Estimated by a model fitted to DFT

formula; theory; remark; work of separation [J/m^2]
Cu(100) (Fm-3m) grown on Co3O4(100) (Fd-3m); estimated r2SCAN+rVV10; this method failed a lab check: work of separation; 2.5
Ti6O(0001) (P-31c) grown on ZnTiO3(0001) (R-3); estimated r2SCAN+rVV10; this method failed a lab check: work of separation; 3.6
P42/mnm Ti2N(210) on I4/mmm HfH2(101); estimated r2SCAN+rVV10; -; 2.8
TaSb2(10-1) (C2/m) grown on LuIr2(111) (Fd-3m); estimated r2SCAN+rVV10; -; 2.3
W2B(001) (I4/mcm) grown on SrPd2(100) (Fd-3m); estimated r2SCAN+rVV10; -; 3.6
Immm Rb2PtS2(001) on I4/mmm BaO2(001); estimated r2SCAN+rVV10; -; 0.4
Ir(111) on TaN-terminated ε-TaN-type TaN(11−21); estimated r2SCAN+rVV10; this method has passed no lab check, and failed one on pairs that react; 3.8
Pnnm CuSe2(101) on I4/mmm TaNi2(001); estimated r2SCAN+rVV10; -; 3.2
Pa-3 MgTe2(100) on Fm-3m RbBr(110); estimated r2SCAN+rVV10; -; 0.2
P4/nmm CaHI(001) on Fm-3m SrS(100); estimated r2SCAN+rVV10; -; 0.2
P63/mmc Ru(10-11) on P6/mmm ZrB2(0001); estimated r2SCAN+rVV10; -; 5.6
RuO2(101) (P42/mnm) grown on FeAs2(010) (Pnnm); estimated r2SCAN+rVV10; this method failed a lab check: work of separation; 1.4
WC(10-10) (P-6m2) grown on ZrRu(110) (Pm-3m); estimated r2SCAN+rVV10; -; 4.9
LaS(100) (Fm-3m) grown on Sr4As2O(001) (I4/mmm); estimated r2SCAN+rVV10; this method failed a lab check: work of separation; 0.6
TaB2(0001) (P6/mmm) grown on WS2(0001) (P63/mmc); estimated r2SCAN+rVV10; this method failed a lab check: work of separation; 2.1
ThSe(100) (Fm-3m) grown on TiAl(001) (P4/mmm); estimated r2SCAN+rVV10; -; 2.3